Estimates, from a fitted model

Columns: ML-estimated thermal conductivity [W m⁻¹ K⁻¹]; ML-estimated enthalpy of formation [eV/at.]
BaYb2Te4 (barium ytterbium telluride) is 0.9 -1.66
CaTi2O5 is 3.8 -3.37
RbMg4P3 is 3.4 -0.82
ReOS is 19 -1.00
Na2ZrTeO6 is 3.7 -2.32
Ca0.4032Hg0.6048Mg0.984Fe0.005Mn0.003C2O6 is 3.2 -1.98
orthorhombic SSiZn (Pbca) is 6.4 -0.57
Lu6S7 is 24 -2.23